Machine-learning estimates, not calculations

ZrO2(100) (Pca2_1) covered by InAs(110) (F-43m) by surrogate r2SCAN+rVV10 -> work of separation per unit area 0.53 J/m2
Y2Ti2O7(100) (Fd-3m) covered by GeAsSe(001) (Pnna) by surrogate r2SCAN+rVV10 -> work of separation per unit area 0.32 J/m2